formula & space group & method & remark & result \\
\hline
CuZr8Si2S16F6 & P3m1 & ML-vdW-DF3-opt2 & - & DOS at the Fermi level 0.232 per eV per atom \\
ε-ZnO$_{2}$H$_{2}$ (101) grown on chalcopyrite AgAlTe$_{2}$ (110) & - & ML-r2SCAN+rVV10 with HSE06 band edges & - & E$_{c}$(ZnO$_{2}$H$_{2}$) - E$_{c}$(AgAlTe$_{2}$) -0.08 eV \\
orthorhombic Al$_{2}$Sn & Pnma & ML-DFT (r2SCAN) & - & visible transmittance T$_{vis}$ at a film thickness of 10 nm 8.8 % \\
La3Zn11Ga3Co3 & P4/mmm & ML-DFT (r2SCAN) & - & ratio of absorption cross-section to particle volume for a small sphere suspended in water at wavelengths of 700 to 1350 nm 4.12 μm²/μm³ \\
tetragonal EuRu$_{2}$Mg$_{2}$ & I4/mmm & ML-DFT (r2SCAN) & - & E 81 GPa \\
KCdBr4 & P-1 & ML-r2SCAN+U+rVV10 shifted to the HSE06 gap & - & RI at 589 nm 1.99 \\
triclinic Rb$_{2}$VTe$_{3}$ & P$\bar{1}$ & ML-r2SCAN+rVV10 & - & spacing of the two lowest conduction bands in the spin channel of the CBM 0.05 eV \\
tetragonal ScAu$_{2}$Ga$_{4}$ & P4$_{2}$/mnm & ML-DFT (r2SCAN) & - & optical dielectric constant (real part, 633 nm) -3.1 \\
monoclinic NaYSi$_{2}$O$_{6}$ & P2$_{1}$/c & ML-DFT (r2SCAN) & - & vib. free energy (100 K) 82.9 meV atom⁻¹ \\
monoclinic ZnNiPo$_{3}$O$_{8}$ & C2 & ML-r2SCAN+rVV10 & - & magnetization M 0.000 μB/atom \\
Co3RuSb3 & Cc & ML-r2SCAN+rVV10 & - & volumetric mass density 9.3 g cm⁻³ \\
CaRu2GeAs & I4mm & ML-DFT (r2SCAN) & - & elastic constant C$_{33}$ 150 GPa \\
amorphous Zr42H33N25 at 2.651 g/cm³ & - & ML-r2SCAN with HSE06's shift & a learned potential made the glass; this method failed a lab check & refractive index at a wavelength of 633 nm 2.645 \\
triclinic CaYAgTe$_{2}$S & P$\bar{1}$ & ML-r2SCAN with spin–orbit coupling & - & magnitude of the valence-band spin splitting 0.00 meV \\
benitoite-type BaTiSi$_{3}$O$_{9}$ (0001)/tetragonal SnO$_{2}$ (101) interface, coincidence cell 2 & - & ML-r2SCAN+rVV10 & - & interfacial dipole energy -0.51 eV \\
monoclinic Ga$_{2}$Am$_{2}$GeO$_{8}$ & C2/m & ML-DFT (r2SCAN) & - & incompressibility K 158 GPa \\